At the ML-r2SCAN level, Y2ZrNi3Si3 (P4/mmm) shows a bandgap calculated with spin–orbit coupling (SOC) of 0.00 eV.

According to ML-r²SCAN+rVV10 with HSE06 band edges, the LaRh2(110) [Fd-3m]/Mg3Nb6O11(11-20) [P-3m1] interface (remark: this method failed a lab check) has a Schottky barrier Φ_p of 0.67 eV.